Surrogate-model predictions for materials that may not exist (not first-principles results)

crystal, space group, system, functional, remark, result
YMnFe4, F-43m, (110) surface, ML-DFT (r2SCAN), -, work function 3.59 eV
(111) CrNbW2 surface, "Fm-3m, No. 225", -, ML-DFT (r2SCAN), -, work function 3.83 eV
Ge3O3N2, "Pbam, No. 55", -, ML-hybrid DFT (HSE06), -, electronic permittivity 4.17
crystalline HfPbC2 on amorphous Al2O3 with 4.5 O/nm² between them, -, -, ML-DFT (r2SCAN), a learned potential made the glass, unrelaxed work of separation 2.35 J/m²